1. Sc3Ru2Au (space group P4/mmm): ML-r²SCAN elastic modulus c33 209 GPa
2. Zn3PBr2F (space group Pm): ML-r²SCAN+rVV10 elastic modulus c33 51 GPa
3. La-Sc-Ga compound LaSc4Ga4 (space group Cmmm): ML-r²SCAN elastic modulus c33 108 GPa
4. V5Mo (space group Cmmm): ML-r²SCAN elastic modulus c33 257 GPa